Neither calculated nor measured, every value below is a machine-learned model's estimate of what the named method would find. Some random noise has been added.

Question: For Si occupying one As site as a nearest neighbour of O occupying one As site in In0.5Ga0.5As, with In and Ga in alternate (001) planes (the real alloy is mostly random), what is the pair binding energy (neutral charge states, negative if unbound) in ML-predicted HSE06? Answer: 0.6 eV.
ML-predicted HSE06 predicts the pair binding energy (neutral charge states, negative if unbound) for the Ru interstitial as a nearest neighbour of a single Nb interstitial in zinc-blende ZnSe to be 2.5 eV.
For the pair binding energy of a single Se atom replacing Sb next to one W atom in place of a host Ga atom in GaSb (remark: all defects neutral), ML-predicted HSE06 yields about 0.5 eV.
ML-predicted HSE06 puts the complex binding energy (sum of the two neutral formation energies minus that of the neutral pair) for one Hf atom in place of a host Ga atom immediately neighbouring the Al interstitial in wurtzite GaN at 0.14 eV.
At the ML-predicted HSE06 level, the complex binding energy (sum of the two neutral formation energies minus that of the neutral pair) for Ni on the Al sublattice directly beside the Sb_As substitutional defect in AlAs (F-43m) is 0.2 eV.
At the ML-predicted HSE06 level, the pairing energy (isolated neutral defects minus neutral pair, positive if bound) for the 1NN complex of Nb at a site normally held by Ce with Si on the O sublattice in CeO2 is 3.34 eV.
For the nearest-neighbour pair of Na at a site normally held by Ga and the Cl_i defect in Ga2O3 (C2/m), ML-predicted HSE06 gives the pair dissociation energy (energy needed to split the neutral pair into isolated neutral defects) as about 2.43 eV.
Result for the 1NN complex of an extra C atom between lattice sites with Au at an interstitial site in MoS2 (P63/mmc), ML-predicted HSE06 level, binding energy (cost of moving the two defects far apart, all species neutral): 0.0 eV.
For the pair binding energy (energy of the isolated neutral defects minus that of the neutral pair) of a defect pair in TiO2 (I41/amd) with the S_O substitutional defect next to the Ru_i defect, ML-predicted HSE06 yields about 0.8 eV.
[ML-predicted HSE06] The pair stabilization energy (energy saved by combining two neutral defects into a neutral complex) for the 1NN complex of a single Cr interstitial with F occupying one As site in BAs (F-43m) is about 2.1 eV.
Within the ML-predicted HSE06 approximation, the complex binding energy (sum of the two neutral formation energies minus that of the neutral pair) for a complex of Zn occupying one Ga site and a vacancy left by a missing As atom at nearest-neighbour separation in In0.5Ga0.5As, with In and Ga in alternate (001) planes (the real alloy is mostly random) takes the value about 1.55 eV.
The ML-predicted HSE06 number for the binding energy of one Sb atom in place of a host Mo atom immediately neighbouring one Au atom adsorbed on the sheet in monolayer MoTe2 (remark: all defects neutral) is about 1.33 eV.
Turning to one H atom in place of a host P atom and the Cu-on-In substitution in adjacent positions in the InP (F-43m) lattice, the ML-predicted HSE06 binding energy (drop in energy from two distant neutral defects to one neutral pair) amounts to 1.2 eV.
The ML-predicted HSE06 pairwise binding energy for the first-neighbour pair formed by H occupying one O site and Bi on the O sublattice in BeO (remark: all defects neutral) is -0.2 eV.
For the pairwise binding energy for one F atom in an interstitial position and substitutional P on the Hf site in adjacent positions in the HfO2 (P21/c) lattice (remark: all defects neutral), the ML-predicted HSE06 value is 4.1 eV.
In ML-predicted HSE06, the pair binding energy associated with an adsorbed Au atom in the first coordination shell of Na substituting for W in monolayer WS2 (remark: all defects neutral) is about 1.6 eV.
In this work, the neutral-pair binding energy (positive when the pair is more stable than its separate neutral parts) for the first-neighbour pair formed by a single Mo interstitial and Cl on the N sublattice in wurtzite GaN at the ML-predicted HSE06 level is about 0.49 eV.
In the ML-predicted HSE06 description of C on the O sublattice and Au substituting for Al on neighbouring sites in rhombohedral LaAlO3, the pair binding energy (neutral charge states, negative if unbound) is 2.0 eV.
